ML estimates for known or invented materials (not simulated directly):

Compound	Functional	Remark	Result
film of La$_2$TiO$_5$(001) (Pnma) on MoTe$_2$(0001) (P6$_3$/mmc)	ML-r2SCAN+rVV10 with HSE06 band edges	-	barrier height for holes going from La$_2$TiO$_5$ to MoTe$_2$ -1.1 eV
film of ZnS(110) (F-43m) on MgAl$_2$C$_2$(0001) (P-3m1)	ML-r2SCAN+rVV10 with HSE06 band edges	-	barrier height for holes going from ZnS to MgAl$_2$C$_2$ -1.5 eV
Fm-3m CsF(100) on P-4m2 Si3Ge(110) [diamond structure (100)], fit 2	ML-r2SCAN+rVV10 with HSE06 band edges	-	barrier height for holes going from CsF to Si$_3$Ge -4.7 eV
film of AlSb(110) (F-43m) on TbNiSb(110) (F-43m)	ML-r2SCAN+rVV10 with HSE06 band edges	4f levels left out	barrier height for holes going from AlSb to TbNiSb -0.6 eV
Fm-3m NaBr(100) on F-43m AlSb(100)	ML-r2SCAN+rVV10 with HSE06 band edges	-	barrier height for holes going from NaBr to AlSb -3.6 eV
film of CuGaTe$_2$(110) (I-42d) on AgCuS(010) (Cmcm)	ML-r2SCAN+rVV10 with HSE06 band edges	-	barrier height for holes going from CuGaTe$_2$ to AgCuS 0.3 eV
I4/mmm Sr3Ti2O7(001) on Pnnm PtO2(010)	ML-r2SCAN+rVV10 with HSE06 band edges	-	barrier height for holes going from Sr$_3$Ti$_2$O$_7$ to PtO$_2$ 0.3 eV
film of Cu$_2$CdSiTe$_4$(001) (I-42m) on CuAlO$_2$(10-10) (P6$_3$/mmc)	ML-r2SCAN+rVV10 with HSE06 band edges	-	barrier height for holes going from Cu$_2$CdSiTe$_4$ to CuAlO$_2$ 1.9 eV
F-43m AlP(100) on Ia-3 Lu2O3(100)	ML-r2SCAN+rVV10 with HSE06 band edges	-	barrier height for holes going from AlP to Lu$_2$O$_3$ 2.6 eV
film of Ca$_2$AsI(10-14) (R-3m) on La$_2$Zr$_2$O$_7$(110) (Fd-3m)	ML-r2SCAN+rVV10 with HSE06 band edges	-	barrier height for holes going from Ca$_2$AsI to La$_2$Zr$_2$O$_7$ 3.2 eV
film of MoTe$_2$(0001) (P6$_3$/mmc) on ZnTiO$_3$(0001) (R-3)	ML-r2SCAN+rVV10 with HSE06 band edges	-	barrier height for holes going from MoTe$_2$ to ZnTiO$_3$ 1.6 eV
Cmce KO(010) on Immm Li2PdO2(001)	ML-r2SCAN+rVV10 with HSE06 band edges	-	barrier height for holes going from KO to Li$_2$PdO$_2$ -0.1 eV
film of RbErO$_2$(10-14) (R-3m) on Ag$_2$BaGeS$_4$(100) (I-42m)	ML-r2SCAN+rVV10 with HSE06 band edges	4f levels left out	barrier height for holes going from RbErO$_2$ to Ag$_2$BaGeS$_4$ -0.9 eV
film of MoO$_3$(100) (Pnma) on BaSe(100) (Fm-3m)	ML-r2SCAN+rVV10 with HSE06 band edges	-	barrier height for holes going from MoO$_3$ to BaSe -2.6 eV
film of BiOCl(001) (P4/nmm) on YCuS$_2$(100) (Pnma)	ML-r2SCAN+rVV10 with HSE06 band edges	-	barrier height for holes going from BiOCl to YCuS$_2$ -2.4 eV
film of ZnTe(110) (F-43m) on GeTe(100) (Fm-3m)	ML-r2SCAN+rVV10 with HSE06 band edges	-	barrier height for holes going from ZnTe to GeTe -0.7 eV